Calculated results with some random noise added

monoclinic HfO2, complex formed by a Mg-for-Hf substitution and a Sn-for-Hf substitution; approximate HSE; binding energy (positive if they attract) (Mg_Hf(-2) + Sn_Hf(-2) → Mg_Hf–Sn_Hf(-4)) -0.58 eV